Estimates for ideal, clean interfaces

cubic CsPbBr$_3$(100) with a GaAs(110) overlayer | estimated r2SCAN+rVV10 | work of separation 0.51 J/m²